Estimates, from a fitted model

Columns: ML-estimated fundamental gap [eV]; ML-estimated compression modulus [GPa]
Mo0.9Ti0.1Se2: 1.26, 47.2
SrPdCl4O12: 2.64, 20.0
P21/c BiTlO2: 2.22, 28.7
Au2K3I5O17: 2.61, 27.4
Ni2SeO3F2: 3.97, 81
Ta11Cu4.6Pb0.4O30: 2.61, 197
C2/c Co2Sr2LiN3: 0.59, 78
PbHfGa2Se6: 1.66, 35.7
O6RuTeZn: 1.40, 150
BaIn2SiSe0.36S5.64: 3.01, 39.2
W2La2S7: 0.71, 81
K0.94Rb0.06Na4NbO5: 4.05, 53
Lu0.14Tm0.86VO4: 3.70, 141
CeP2BiO8: 3.32, 95
W0.94Bi0.06O3: 2.65, 99
Na2CdOS: 2.53, 48.9
GeI4O12: 3.87, 39.6
La4Ge3Se6O6: 2.46, 63
H2Ru6O13: 0.58, 213
TiZr2C4H4O14: 3.81, 44.5
Cu1.95ZnGe0.2035Sn0.1665Si0.64Se4: 1.64, 68
SnHgK2S4: 2.69, 22.1
Li3HoBr6O18: 5.07, 27.5
Mg0.5Ni0.5O: 4.09, 170